formula & space group & case & theory & remark & result \\
\hline
Ag1 Bi2 Li1 S3 Se3 Si1 & P1 & temperature: 300 & ML-r2SCAN+rVV10 & - & average LTC at 300 K excluding isotope scattering, from r2SCAN Boltzmann transport calculations 0.63 W/m-K \\
a-La$_{0.71}$Si$_{0.29}$O$_{1.645}$ & - & - & an ML model of a learned potential & - & density (d) 5.35 g/cc \\
Al3 Au2 Ni2 V1 Zr3 & P4/nmm & - & ML-r²SCAN & - & shear modulus of elasticity 63 GPa \\
Pd5Bi2Sb2 & C2/m & - & ML-r²SCAN & - & shear modulus of elasticity 22.6 GPa \\
Ag3PSe4 & P-43n & neutral Se vacancy, Se-rich & ML-r²SCAN & - & ΔE$_{f}$ 0.99 eV \\
La2O3 & P-3m1 & - & ML-r²SCAN & - & m$_{e}$* 1.22 m0 \\
O6 Sr3 Zr2(1 0 3) slab & I4/mmm & - & ML-r²SCAN & - & work function Φ 2.60 eV \\
CaZrO3/CaTiO3 on Sr0.5Pb0.5TiO3(001) & - & - & an ML model of a dielectric-dependent hybrid + spin-orbit coupling & this method failed a lab check & ΔE$_{v}$ (CaZrO$_{3}$ relative to CaTiO$_{3}$) -0.53 eV \\
tetragonal ZrO$_{2}$(100) grown on orthorhombic BeSiN$_{2}$(010) & - & - & ML-r2SCAN+rVV10 & this method failed a lab check & W$_{sep}$ 2.14 J m⁻² \\
Ce3 Pd1 S8 & R$\bar{3}$m & - & ML-r2SCAN+rVV10 & without LO-TO splitting & top zone-centre optical mode 329 cm-1 \\
Cu1 Ga1 Ru1 Zn1(1 1 1) slab & Pmmm & - & ML-r²SCAN & - & work function Φ 4.77 eV \\
SrBaCdSbAs & Cmc21 & (130) surface, from the bulk band edges & ML-HSE & - & ionization potential (IP) 3.26 eV \\
Cu2 Ga2 Sc1 & I4/mmm & - & ML-r²SCAN & - & plasma frequency 6.23 eV \\
fcc Rh(100) contact to hexagonal YCuO$_{2}$(11$\bar{2}$2), lattice match 3 & - & - & ML-r2SCAN+rVV10 with HSE06 band edges & this method failed a lab check & E$_{c}$ − E$_{F}$ at the interface 2.49 eV \\
Ho2TeSe2 & Fddd & - & ML-r2SCAN+rVV10 and HSE06 & - & optical dielectric constant 6.89 \\
amorphous Sn32Zr45S23 & - & - & ML-r2SCAN+rVV10 & a learned potential made the glass & Young modulus 77 GPa \\